Surrogate-model predictions

| formula | theory | remark | result |
|---|---|---|---|
| Fm-3m BaSe(100) on Fm-3m Li2Te(110) | ML-r2SCAN+rVV10 | - | ideal work of separation (W_sep) 0.39 J/m^2 |
| cubic YbHg(110)/cubic SrS(100) junction | ML-r2SCAN+rVV10 | this method failed a lab check: work of separation | ideal work of separation (W_sep) 0.79 J/m^2 |
| hexagonal TiB2(10-11)/cubic Na2S(111) junction | ML-r2SCAN+rVV10 | this method failed a lab check: work of separation | ideal work of separation (W_sep) 0.7 J/m^2 |
| I41/a BaWO4(001) on P-3m1 CaMg2Bi2(0001) | ML-r2SCAN+rVV10 | - | ideal work of separation (W_sep) 0.7 J/m^2 |
| NaCl-type ThGe(100)/hexagonal PtSn(10-10) junction | ML-r2SCAN+rVV10 | - | ideal work of separation (W_sep) 1.81 J/m^2 |
| hexagonal Cd(10-10)/orthorhombic Ir3Si4(100) junction | ML-r2SCAN+rVV10 | - | ideal work of separation (W_sep) 1.95 J/m^2 |
| cubic Pd3Sn(100)/tetragonal Zr3Te(100) junction | ML-r2SCAN+rVV10 | - | ideal work of separation (W_sep) 3.63 J/m^2 |
| fcc Pt(111)/cubic Ar(110) junction | ML-r2SCAN+rVV10 | this method failed a lab check: work of separation | ideal work of separation (W_sep) 0.23 J/m^2 |
| cubic Sc3InN(110)/rhombohedral BiFeO3(11-20) junction | ML-r2SCAN+rVV10 | this method failed a lab check: work of separation | ideal work of separation (W_sep) 3.43 J/m^2 |
| P-421c Pd4Se(110) on P-3m1 SrMg2N2(10-11) | ML-r2SCAN+rVV10 | this method failed a lab check: work of separation | ideal work of separation (W_sep) 2.26 J/m^2 |
| P63/mmc Sr(10-10) on Fm-3m LiI(110) | ML-r2SCAN+rVV10 | this method failed a lab check: work of separation | ideal work of separation (W_sep) 0.36 J/m^2 |
| monoclinic TaTe2(20-1)/aragonite-type LaBO3(011) junction | ML-r2SCAN+rVV10 | this method failed a lab check: work of separation | ideal work of separation (W_sep) 0.44 J/m^2 |
| Ca(001) on ZrO2-terminated BaZrO3(001) (cubic perovskite type) | ML-r2SCAN+rVV10 | this method failed a lab check: a work of adhesion's change between two substrates | separation work 1.01 J/m^2 |
| orthorhombic Pd3Te2(010)/tetragonal CoPt(100) junction | ML-r2SCAN+rVV10 | - | ideal work of separation (W_sep) 3.28 J/m^2 |
| hexagonal Hf(0001)/tetragonal Ti2N(111) junction | ML-r2SCAN+rVV10 | - | ideal work of separation (W_sep) 4.2 J/m^2 |
| cubic BaSnO3(110)/orthorhombic SiSe2(010) junction | ML-r2SCAN+rVV10 | - | ideal work of separation (W_sep) 0.35 J/m^2 |
| orthorhombic AlGaN2(010) [wurtzite (10-10)]/cubic Na2S(110) junction | ML-r2SCAN+rVV10 | - | ideal work of separation (W_sep) 0.88 J/m^2 |
| P6/mmm ZrB2(0001) on P42/mnm IrO2(101) | ML-r2SCAN+rVV10 | - | ideal work of separation (W_sep) 6.14 J/m^2 |
| cubic YMg(100)/B27-TiB(001) junction | ML-r2SCAN+rVV10 | - | ideal work of separation (W_sep) 3.11 J/m^2 |
| TaN(11-20) [P-62m]/orthorhombic SrCaGe(100) junction | ML-r2SCAN+rVV10 | this method failed a lab check: work of separation | ideal work of separation (W_sep) 1.44 J/m^2 |
| tetragonal Zr3Te(100)/hexagonal MnAs(10-10) junction | ML-r2SCAN+rVV10 | - | ideal work of separation (W_sep) 2.52 J/m^2 |
| fcc Ac(111)/rhombohedral RbTbSe2(10-14) junction | ML-r2SCAN+rVV10 | this method failed a lab check: work of separation | ideal work of separation (W_sep) 0.85 J/m^2 |
| tetragonal SnO2(110)/orthorhombic Si2CN4(100) junction | ML-r2SCAN+rVV10 | - | ideal work of separation (W_sep) 1.42 J/m^2 |
| Fm-3m Cu(100) on P6/mmm BaAg5(11-21) | ML-r2SCAN+rVV10 | - | ideal work of separation (W_sep) 2.17 J/m^2 |
| P-6m2 MoP(10-11) on P4/mcc NbTe4(100) | ML-r2SCAN+rVV10 | - | ideal work of separation (W_sep) 1.39 J/m^2 |
| B2 TiRe(111)/B2 YAg(111) junction | ML-r2SCAN+rVV10 | - | ideal work of separation (W_sep) 3.48 J/m^2 |
| cubic RuAl(100)/orthorhombic SiS2(110) junction | ML-r2SCAN+rVV10 | this method failed a lab check: work of separation | ideal work of separation (W_sep) 2.85 J/m^2 |
| P6/mmm YGa2(10-11) on P42/mnm SnO2(100) | ML-r2SCAN+rVV10 | this method failed a lab check: work of separation | ideal work of separation (W_sep) 2.13 J/m^2 |
| hcp Tl(0001)/orthorhombic GdAlO3(110) junction | ML-r2SCAN+rVV10 | this method failed a lab check: work of separation | ideal work of separation (W_sep) 0.4 J/m^2 |
| P-3m1 Zr5Te6(11-20) on F-43m ZnSe(110) | ML-r2SCAN+rVV10 | this method failed a lab check: work of separation | ideal work of separation (W_sep) 0.74 J/m^2 |
| trigonal Ni2In3(0001)/hexagonal Co(10-11) junction | ML-r2SCAN+rVV10 | - | ideal work of separation (W_sep) 2.45 J/m^2 |
| P42/mnm MoO2(101) on P63/mmc TiSe(10-10) | ML-r2SCAN+rVV10 | - | ideal work of separation (W_sep) 1.06 J/m^2 |